# Surrogate-model predictions for materials that may not exist (not simulated directly)

We ran ML-r2SCAN+rVV10 with HSE06 band edges on the ZrN (100)–single-layer PtSe<sub>2</sub> interface (remark: this method failed a lab check) and found that its electron barrier is 0.7 eV. We ran ML-r2SCAN on the (0001) surface of WNi3 (P-6m2) and found that its adsorption energy of H by r2SCAN is -0.8 eV. We ran ML-HSE06 with spin–orbit coupling on the AlGaN (18.75% Al)–In<sub>0.0625</sub>Al<sub>0.8125</sub>Ga<sub>0.125</sub>N heterointerface on a (0001) ZnO substrate (remark: this method failed a lab check) and found that its hole barrier from the first layer into the second is 0.3 eV. When melt-quenched amorphous Ge<sub>21</sub>Sb<sub>8</sub>Te<sub>71</sub> is calculated with an ML model of a learned potential, the density is 5.5 g/cm³. When KCd(NO2)3 (R3) is calculated with ML-r2SCAN+rVV10, the mean lattice thermal conductivity with one isotope of each element at 300 K by the Boltzmann equation in r2SCAN is 1.5 W/(m K). We ran ML-r2SCAN on Mg5Cr2Rh12Au5 (P21/m) and found that its energy of formation is -0.3 eV/atom. When cubic BaMoO<sub>3</sub> (111) on top of cubic BaSnO<sub>3</sub> (110) is calculated with ML-r2SCAN+rVV10 (remark: this method failed a lab check), the work of separation is 3.3 J/m². When monoclinic CaGeSe<sub>2</sub> (P2<sub>1</sub>/m) is calculated with ML-r2SCAN+rVV10, the energy of formation is -1.2 eV/atom. We ran ML-r2SCAN+U on the (13-1) surface of MnHP2O7 (P21/c) and found that its ionization energy is 7.9 eV. When orthorhombic LiCrTi<sub>2</sub>N<sub>4</sub> (Imma) is calculated with ML-r2SCAN, the energy of formation is -1.4 eV/atom. When rhombohedral Zr<sub>15</sub>Ag<sub>2</sub>Hg<sub>2</sub>N (R-3c) is calculated with ML-r2SCAN+rVV10, the energy of formation is -0.3 eV/atom. We ran ML-r2SCAN+rVV10 on the CuAu (101)/rock salt-type VC (001) interface (remark: this method failed a lab check) and found that its work of separation is 2.0 J/m². When the GeSn (12.5% Sn)–SiGe (78.125% Ge) heterointerface on a (001) Si<sub>0.25</sub>Ge<sub>0.75</sub> substrate is calculated with ML-HSE06 with spin–orbit coupling (remark: this method failed a lab check), the hole barrier from the first layer into the second is 0.5 eV. We ran ML-PBEsol on a (103) slab of tetragonal La<sub>4</sub>Sc<sub>2</sub>Se (I4/mmm) and found that its surface energy is 0.9 J/m2. We ran ML-r2SCAN on a dilute Al solute in Ag (Fm-3m) and found that its heat of solution from its element is -0.2 eV. When melt-quenched amorphous 65SiO<sub>2</sub>–23TiO<sub>2</sub>–12MgO (mol%) is calculated with ML-HSE06 (remark: a learned potential made the glass), the predicted gap with tail states is 4.5 eV. We ran ML-HSE06 with spin–orbit coupling on the GaAsP (56.25% P)–InAs heterointerface on a (001) GaAs substrate (remark: this method failed a lab check) and found that its electron barrier from the first layer into the second is -0.8 eV. We ran ML-r2SCAN on SrC3 (R-3m) and found that its bulk modulus is 97 GPa. When rhombohedral LaAg<sub>5</sub>In<sub>2</sub> (R-3m) is calculated with ML-r2SCAN, the plasma frequency is 4.9 eV. When the rhombohedral CdCl<sub>2</sub> (0001)/rhombohedral BaTiF<sub>6</sub> (10-10) interface is calculated with ML-r2SCAN+rVV10 with HSE06 band edges, the valence offset (film less substrate) is 1.8 eV. When a (10-10) slab of trigonal Zr<sub>4</sub>BiRuRh<sub>5</sub> (P-3m1) is calculated with ML-r2SCAN, the adsorption energy of H by r2SCAN is -0.9 eV. We ran ML-r2SCAN+rVV10 on ScCd8Zn7Y16Sb32 (P-4) and found that its predicted band gap is 0.0 eV. When the interface between Hf<sub>3</sub>Ge<sub>2</sub> and Ga<sub>2</sub>AsP (001) is calculated with ML-r2SCAN with HSE06 band edges (remark: this method failed a lab check), the electron barrier is 1.0 eV. We ran ML-r2SCAN+rVV10 with HSE06 band edges on tetragonal Ni<sub>3</sub>P (110) on trigonal MgCl<sub>2</sub> (0001) (remark: this method failed a lab check) and found that its electron barrier is 2.3 eV. When ErAu on GaN(0001) is calculated with ML-r2SCAN, the interface energy is 0.6 J/m². We ran ML-r2SCAN on a-Co<sub>76</sub>B<sub>19</sub>Ta<sub>5</sub> (remark: a learned potential made the glass) and found that its density is 9.2 g/cm³. When triclinic Ti<sub>4</sub>Nb<sub>2</sub>Re (P-1) is calculated with ML-r2SCAN, the plasma frequency is 3.4 eV. We ran ML-r2SCAN+rVV10 with HSE06 band edges on the Ir (100)–single-layer GaSe interface (remark: this method failed a lab check) and found that its electron barrier is 1.1 eV. We ran ML-r2SCAN on a (30-31) slab of hexagonal MnFe (P-6m2) and found that its surface energy is 2.0 J/m2. We ran ML-r2SCAN with HSE06 band edges on the rubidium vacancy in URb2F8 (I4/mmm) (remark: further charges may be stable) and found that its transition level above valence band (0/-1) is 1.9 eV. We ran ML-r2SCAN on monoclinic TmGeCl<sub>7</sub> (P2<sub>1</sub>) and found that its mean electron mass is 1.6 m_e. When hexagonal InGa<sub>3</sub>N<sub>4</sub> (P6<sub>3</sub>mc) is calculated with an ML model of an optimally tuned hybrid with spin-orbit coupling, the predicted band gap is 2.4 eV.